- LaKN2H2 (R-3m): ML-r2SCAN high-frequency dielectric constant ε_∞ (r2SCAN) 4.20
- CrBa2RbBr8 (P2/m): ML-r2SCAN+U+rVV10 m_h* 3.8 m0
- amorphous Zr77La23 oxynitride with 20% N: ML-r2SCAN+rVV10 (remark: a learned potential made the glass) modulus of elasticity in tension 122 GPa
- InY4Ge3 (Pmm2): ML-r2SCAN formation energy -0.88 eV atom⁻¹
- MgCrS2 (P4/mmm): ML-r2SCAN, quasi-harmonic to first order mean linear thermal expansion coefficient at 300 K from r2SCAN 14.4 ppm/°C
- glassy Ge0.45Te0.29Se0.26: ML-r2SCAN+rVV10 (remark: a learned potential made the glass) ρ 5.14 g/cm³
- AlZn2PSe2 (R-3): ML-r2SCAN high-frequency dielectric constant ε_∞ (r2SCAN) 6.36
- Rh(111) on MgO(110) (rock salt structure): ML-r2SCAN+rVV10 (remark: this method failed a lab check) work of separation W_sep 2.13 J/m²
- amorphous As40Se60: an ML model of a learned potential ρ 4.23 g/cm³
- Sr3Te2Se (0001) (P-3m1), from the bulk band edges: ML-HSE06 valence band maximum below the vacuum level 4.99 eV
- Pb6Ru11Cu2O32 (I212121): ML-r2SCAN G-modulus 74 GPa
- Sc2Ti3Si3 (P63/mcm), (10-10) surface: ML-r2SCAN WF 3.83 eV
- AlKP4O12 (C2/m), P–Al exchange defect, charge: 0: ML-r2SCAN formation energy of a pair of neighbouring anti-site defects 3.36 eV
- CdGd2Se4 (10-10) (P-3c1): ML-r2SCAN+rVV10 surface energy γ 0.66 J/m²
- Hf4CaN6 (10-1) (C2), from the bulk band edges: ML-r2SCAN valence band maximum below the vacuum level 4.10 eV
- crystalline HfScN2/a-HfO2 interface: ML-r2SCAN (remark: a learned potential made the glass; this method failed a lab check) effective work function (EWF) 3.38 eV